Machine-learning estimates, not calculations

- β-Ga2O3 (space group C2/m), complex of Ti substituting for Ga and an extra, interstitial Li atom: ML-estimated HSE06 (remark: shallow levels aren't counted) +2/+1 thermodynamic level below the CBM 1.07 eV
- zinc-blende ZnS, interstitial H beside Sc at a Zn site: ML-HSE06 stabilization energy of the pair in Sc_Zn(+1) + H_i(-1) → Sc_Zn–H_i(0) 1.14 eV